compound & symmetry & system & functional & ΔEf [eV] \\
\hline
O13Nb3N16 & P-6m2, hexagonal & neutral vacancy on the nitrogen sublattice, N-rich limit & ML-r²SCAN & -0.28 \\
AsPPt & Pa-3, cubic & neutral vacancy on the arsenic sublattice, As-rich limit & ML-r²SCAN & 3.90 \\